crystal; symmetry; case; theory; result
La3FeGaS7; P63; at 300 K; ML-DFT-r2SCAN; isotopically pure lattice thermal conductivity 0.90 W/(m K)
CaAl2C2; P-3m1; at 300 K; ML-DFT-r2SCAN; isotopically pure lattice thermal conductivity 28.4 W/(m K)
Fe17Ti11O42; P1; at 300 K; ML-r2SCAN+U; isotopically pure lattice thermal conductivity 5.3 W/(m K)
Gd(CeO3)Cl; Pnma; at 300 K; ML-DFT-r2SCAN; isotopically pure lattice thermal conductivity 2.85 W/(m K)
CdAl4S7; C2/c; at 300 K; ML-DFT-r2SCAN; isotopically pure lattice thermal conductivity 2.79 W/(m K)
Sr8AuP5; I-4; temperature: 300; ML-r2SCAN+rVV10; mean lattice thermal conductivity with one isotope of each element at 300 K by the Boltzmann equation in r2SCAN 1.44 W/(m K)
tetragonal Pr2MoO6; I41/acd; temperature: 300; ML-DFT-r2SCAN; mean lattice thermal conductivity with one isotope of each element at 300 K by the Boltzmann equation in r2SCAN 3.09 W/(m K)
MgNbOsAl; F-43m; at 300 K; ML-DFT-r2SCAN; isotopically pure lattice thermal conductivity 15.3 W/(m K)
SrSeO3; Pnma; -; ML-DFT-r2SCAN; mean lattice thermal conductivity with one isotope of each element at 300 K by the Boltzmann equation in r2SCAN 3.05 W/(m K)
MnSiGeO6; Pmna; at 300 K; ML-r2SCAN+U; isotopically pure lattice thermal conductivity 32.4 W/(m K)
HfFeRhAl; F-43m; temperature: 300; ML-r2SCAN+rVV10; mean lattice thermal conductivity with one isotope of each element at 300 K by the Boltzmann equation in r2SCAN 25.3 W/(m K)
RbKAuP; P21/m; at 300 K; ML-r2SCAN+rVV10; isotopically pure lattice thermal conductivity 1.07 W/(m K)
Co3Bi12Te5S6O42; P-1; at 300 K; ML-r2SCAN+U; isotopically pure lattice thermal conductivity 0.96 W/(m K)
ReO3Br; C2/c; temperature: 300; ML-r2SCAN+rVV10; mean lattice thermal conductivity with one isotope of each element at 300 K by the Boltzmann equation in r2SCAN 0.76 W/(m K)
Ca5Sb3F; I4/mcm; at 300 K; ML-r2SCAN+rVV10; isotopically pure lattice thermal conductivity 1.27 W/(m K)
Na2Se; Fm-3m; at 300 K; ML-r2SCAN+rVV10; isotopically pure lattice thermal conductivity 5.6 W/(m K)
AgInSnS4; P-1; -; ML-DFT-r2SCAN; mean lattice thermal conductivity with one isotope of each element at 300 K by the Boltzmann equation in r2SCAN 1.45 W/(m K)
LiNpSe2; R-3m; -; ML-r2SCAN+rVV10; mean lattice thermal conductivity with one isotope of each element at 300 K by the Boltzmann equation in r2SCAN 2.75 W/(m K)
Li2ZnGeTe4; Pc; at 300 K; ML-DFT-r2SCAN; isotopically pure lattice thermal conductivity 3.14 W/(m K)
CsCaAsS4; P21/m; at 300 K; ML-r2SCAN+rVV10; isotopically pure lattice thermal conductivity 0.72 W/(m K)
LaCoTeO6; P312; at 300 K; ML-r2SCAN+U; isotopically pure lattice thermal conductivity 9.7 W/(m K)
CaZnSnS4; Fdd2; -; ML-DFT-r2SCAN; mean lattice thermal conductivity with one isotope of each element at 300 K by the Boltzmann equation in r2SCAN 1.23 W/(m K)
AgCuGa2Po2S2; C2; -; ML-r2SCAN+rVV10; mean lattice thermal conductivity with one isotope of each element at 300 K by the Boltzmann equation in r2SCAN 0.93 W/(m K)
K3Ce(PO4)2; P21/m; at 300 K; ML-r2SCAN+U; isotopically pure lattice thermal conductivity 1.17 W/(m K)